amorphous Si23Sb16S61 (at.%) / an ML model of a learned potential / density: 2.41 g/cm³
orthorhombic Zn5Pb4 in Pnma, (210)-oriented surface / ML-r2SCAN+rVV10 / surface formation energy: 0.57 J m-2
Al with Be in solid solution (500 K) / ML-DFT (r2SCAN) / grain boundary segregation free energy: -0.38 eV
orthorhombic LaOS in Cmce, C substitutional on O / ML-r2SCAN with HSE06 band edges (remark: further charges may be stable) / acceptor ionization energy (0/-): 0.88 eV
orthorhombic AgTlS in Pnma, (100)-oriented surface / ML-DFT (r2SCAN) / surface formation energy: 0.21 J m-2
orthorhombic HfYMnCd in Cmcm / ML-r2SCAN+rVV10 / heat of formation: -0.12 eV/atom
trigonal MnFeGe in P-3m1 / ML-DFT (r2SCAN) (remark: without LO-TO splitting) / highest phonon wavenumber at q = 0 (without LO–TO splitting): 270 cm⁻¹
GaBr3 in P4bm / ML-r2SCAN+U+rVV10 / heat of formation: -0.90 eV/atom
monoclinic Na6Ti2O7 in P2/c, neutral vacancy on the Na sublattice, Na-rich growth conditions / ML-DFT (r2SCAN) / energy of formation: 3.90 eV
Ti in Im-3m, dilute Mg solute / ML-DFT (r2SCAN) / solution energy referenced to the solute's elemental chemical potential: 0.58 eV
CsTlIrF6 in Pmc21 / ML-hybrid DFT (HSE06) / estimated band-gap energy: 1.94 eV
amorphous SiO2/HfO2 with an oxide layer of 75% Li and 25% Rb / ML-DFT (r2SCAN) (remark: a learned potential made the glass; this method failed a lab check; the HfO2 is largely crystalline) / shift in threshold voltage: -1.323 V